Se on Br's site in SnBr4 (space group P21/c) was studied in an ML model of the study of a defect (r2SCAN+rVV10, against HSE06's band edges) (remark: further charges may be stable), where its defect formation energy at mid-gap under the most favorable growth conditions equals 1.26 eV.
P on As's site in Ba2Ca3As4 (space group P21/c) (in the growth that favours it most) was studied in ML-r2SCAN+rVV10 with HSE06 band edges (remark: further charges may be stable), where its formation energy for EF in the middle of the band gap equals -0.02 eV.